Cr2V4S9(0001) in P-3c1, no. 165 / an ML model of the study of adsorption in HSE06+D4 (starting from r2SCAN+rVV10's structures) / E_ads(H) from HSE06+D4 -0.17 eV
ordered Mg0.6Cd0.4(001) in P-1, no. 2 / an ML model of the study of adsorption in HSE06+D4 (starting from r2SCAN's structures) / E_ads(O) from HSE06+D4 -1.43 eV
Ba2Zr6O13 in C2/m, (131) surface / ML-r²SCAN / E_ad of N using r²SCAN -1.19 eV
HfRhPdAl(110) in F-43m, no. 216 / ML-RPBE / *OH adsorption energy ΔE from RPBE -1.33 eV
Hf2Ti2ZnN3(100) in Cmcm, no. 63 / ML-r²SCAN / OH adsorption energy using the regularized-restored SCAN (r²SCAN) functional -2.36 eV
SrIrCu2(11-20) in R-3m, no. 166 / an ML model of the study of adsorption in HSE06+D4 (starting from r2SCAN's structures) / E_ads of CO (HSE06+D4) -2.61 eV
LuPdP(10-11) in P-6m2, no. 187 / ML-r²SCAN / OOH adsorption energy using the regularized-restored SCAN (r²SCAN) functional 1.69 eV
SrC2O2N2 (strontium cyanate) in R3c, no. 161, (11-20) surface / ML-RPBE / adsorption energy of atomic hydrogen at the GGA-RPBE level 0.87 eV
Zr9Pd8N6(10-10) in R32, no. 155 / an ML model of the study of adsorption in HSE06+D4 (starting from r2SCAN+rVV10's structures) / E_ads(S) from HSE06+D4 -3.02 eV
Ga2AlSb3 in Pmn21, (010) surface / ML-RPBE / adsorption energy of atomic hydrogen at the GGA-RPBE level 0.66 eV
NdCoAl4(100) in Pmma, no. 51 / ML-RPBE / adsorption energy of atomic carbon at the GGA-RPBE level 2.01 eV
WMo2N in P21/m, (10-1) surface / ML-RPBE / adsorption energy of atomic oxygen at the GGA-RPBE level -1.26 eV
SrCu5Sn(012) in Pnma, no. 62 / ML-RPBE / adsorption energy of atomic hydrogen at the GGA-RPBE level -0.44 eV
HgCd3Te4 in I-42m, (102) surface / ML-RPBE / adsorption energy of atomic hydrogen at the GGA-RPBE level 1.35 eV
Ti2SnP(101) in Pbca, no. 61 / an ML model of the study of adsorption in HSE06 (starting from r2SCAN's structures) / HSE06-calculated chlorine adsorption energy ΔE_Cl -2.27 eV
Ti2MoCu in P4/mmm, (100) surface / an ML model of the study of adsorption in HSE06+D4 (starting from r2SCAN's structures) / E_ads(F) from HSE06+D4 -2.59 eV
CeHfThO6(0001) in P-3m1, no. 164 / an ML model of the study of adsorption in HSE06 (starting from r2SCAN's structures) / HSE06-calculated fluorine adsorption energy ΔE_F 1.62 eV
AlNi7O12(100) in Im-3, no. 204 / ML-r²SCAN / OOH adsorption energy using the regularized-restored SCAN (r²SCAN) functional 3.57 eV
U2Mn3Si5(111) in P4/mnc, no. 128 / ML-r²SCAN / CH3 adsorption energy using the regularized-restored SCAN (r²SCAN) functional 0.02 eV
TiNiBi2 in Pmna, (111) surface / an ML model of the study of adsorption in HSE06+D4 (starting from r2SCAN's structures) / E_ads(H) from HSE06+D4 -0.38 eV
Gd3Ta7V2Si3C6(001) in P4/nmm, no. 129 / ML-RPBE / adsorption energy of atomic hydrogen at the GGA-RPBE level -0.21 eV
Sc2V2O7(100) in P-1, no. 2 / an ML model of the study of adsorption in HSE06 (starting from r2SCAN's structures) / HSE06-calculated hydrogen adsorption energy ΔE_H -0.32 eV
CrVO4-type indium vanadate(130) / ML-RPBE / adsorption energy of atomic oxygen at the GGA-RPBE level 3.54 eV
La5RuIr2(001) in Cm, no. 8 / ML-RPBE / adsorption energy of atomic oxygen at the GGA-RPBE level -2.11 eV
Mn37Os2O40(10-2) in P-1, no. 2 / ML-RPBE / *CO adsorption energy ΔE from RPBE -1.82 eV
Sr4Ir3O10(100) in P21/c, no. 14 / ML-r²SCAN / E_ad of H using r²SCAN -0.50 eV
SnVN3(0001) in P63/m, no. 176 / an ML model of the study of adsorption in HSE06 (starting from r2SCAN+rVV10's structures) / HSE06-calculated hydrogen adsorption energy ΔE_H -1.19 eV
La2Pd6As3(10-10) in P-62m, no. 189 / ML-RPBE / adsorption energy of atomic nitrogen at the GGA-RPBE level 0.56 eV
LiPr4IrO8(171) in Cmmm, no. 65 / ML-RPBE / adsorption energy of atomic hydrogen at the GGA-RPBE level -0.77 eV
BaZrAs in P4/nmm, (001) surface / ML-RPBE / adsorption energy of atomic carbon at the GGA-RPBE level 3.41 eV
ThTiN2(10-14) in R-3m, no. 166 / an ML model of the study of adsorption in HSE06+D4 (starting from r2SCAN's structures) / E_ads(S) from HSE06+D4 -2.52 eV
RhHf2N2 in I4/mmm, (112) surface / an ML model of the study of adsorption in HSE06+D4 (starting from r2SCAN+rVV10's structures) / E_ads(S) from HSE06+D4 -2.62 eV